Estimates from a network trained on simulations for real and hypothetical materials.

KHg$_2$InS$_4$(0 1 0) surface in Cm, #8 by ML-RPBE → ΔE_O (RPBE) 1.84 eV
FeRh$_5$Al$_2$(2 2 1) surface in Cmmm, #65 by ML-RPBE → ΔE_H (RPBE) -0.56 eV
Eu$_2$Pd$_2$Hg(1 1 0) surface in Cmmm, #65 by ML-RPBE → RPBE adsorption energy of CO -0.90 eV
Lu$_2$V$_2$O$_7$(1 0 $\bar{1}$) surface in C2/m, #12 by ML-RPBE → ΔE_S (RPBE) -0.53 eV
GdAg$_8$Al$_4$(1 0 0) surface in I4/mmm, #139 by an ML model of the study of adsorption in HSE06 (starting from r2SCAN's structures) → E$_{ads}$ of CO (HSE06) -0.89 eV
cadmium tin diarsenide(1 1 0) surface in I$\bar{4}$2d, #122 by an ML model of the study of adsorption in HSE06 (starting from r2SCAN's structures) → E$_{ads}$ of CH$_3$ (HSE06) 0.66 eV
Rh$_4$ZnIn$_2$Sn$_3$(0001) surface in P3m1, #156 by ML-r²SCAN → oxygen adsorption energy calculated with the r²SCAN functional 0.84 eV
PrFe$_2$Sn$_4$(1 0 0) surface in Pnma, #62 by ML-RPBE → RPBE adsorption energy of CO -1.23 eV
Ir$_2$GaSb$_2$(01$\bar{1}$1) surface in P$\bar{3}$m1, #164 by ML-BEEF-vdW, on RPBE's structures → ΔE_COOH* (BEEF-vdW) -0.65 eV
MnAgAu4 in P4/mmm, (113) surface by ML-RPBE → ΔE_H (RPBE) 0.21 eV
Ir$_9$In$_5$B$_4$(30$\bar{3}$1) surface in P$\bar{6}$2m, #189 by an ML model of the study of adsorption in HSE06+D4 (starting from r2SCAN's structures) → energy of adsorption of CO from the D4-corrected HSE06 hybrid functional -2.54 eV
ScTaC$_2$(01$\bar{1}$2) surface in R$\bar{3}$m, #166 by ML-r²SCAN → r2SCAN-calculated adsorption energy E$_{ads}$ for CH$_3$ 0.11 eV
CoInTaSe$_3$(1 3 $\bar{3}$) surface in Cm, #8 by ML-RPBE → ΔE_H (RPBE) 0.25 eV
Nb$_2$Ir$_3$(1 1 0) surface in Immm, #71 by ML-RPBE → ΔE_O (RPBE) -1.15 eV
Hf$_6$RhAl$_2$(10$\bar{1}$0) surface in P6$_3$/mmc, #194 by an ML model of the study of adsorption in HSE06 (starting from r2SCAN's structures) → E$_{ads}$(H) from HSE06 -1.29 eV
TbCr$_6$Zn$_6$(0001) surface in P6/mmm, #191 by ML-RPBE → ΔE_O (RPBE) -1.61 eV
ScTi$_5$Ca$_6$(1 0 1) surface in C2/m, #12 by an ML model of the study of adsorption in HSE06 (starting from r2SCAN's structures) → E$_{ads}$(H) from HSE06 -1.05 eV
Cu$_4$CdGe$_2$S$_7$(0 1 0) surface in Cc, #9 by an ML model of the study of adsorption in HSE06+D4 (starting from r2SCAN's structures) → H adsorption energy (HSE06+D4) -0.28 eV
Nb5N6 in Cmmm, (010) surface by ML-RPBE → ΔE_C (RPBE) 3.24 eV
CaNd$_2$Te$_4$(1 0 0) surface in I$\bar{4}$2d, #122 by ML-RPBE → ΔE_H (RPBE) 1.04 eV
O$_2$B$_3$(1 3 1) surface in Cmcm, #63 by ML-RPBE → ΔE_N (RPBE) -0.39 eV
TaTe(21$\bar{3}$1) surface in P$\bar{6}$m2, #187 by ML-RPBE → ΔE_Cl (RPBE) -1.62 eV
BSbO4 in Pnna, (010) surface by an ML model of the study of adsorption in HSE06+D4 (starting from r2SCAN's structures) → H adsorption energy (HSE06+D4) -0.24 eV
LaCo$_5$Cu$_2$Ge$_6$(0 1 0) surface in Cmcm, #63 by ML-RPBE → ΔE_O (RPBE) -0.31 eV